Machine-learning estimates, not calculations

According to surrogate HSE06, the nearest-neighbour configuration of interstitial C and the Ca-on-Y substitution in cubic Y2O3 (Ia-3) (remark: shallow levels aren't counted) has a transition level below conduction band (+1/0) of 2.71 eV.
At the surrogate HSE06 level, a nearest-neighbor pair of a tungsten atom occupying a zirconium site and germanium substituting for zirconium in monoclinic ZrO2 (remark: shallow levels aren't counted) shows a distance of the -1/-2 level below the conduction band of 1.22 eV.
At the estimated HSE06 level, one Li atom in an interstitial position adjacent to one Ga atom in place of a host C atom in cubic diamond (C) (remark: shallow levels aren't counted) shows a CBM-referenced depth of ε(+1/0) of 5.06 eV.
At the surrogate HSE06 level, Ta on Hf's site next to interstitial Ni in o-HfO2 (Pca21) (remark: shallow levels aren't counted) shows a transition level below conduction band (0/-1) of 1.18 eV.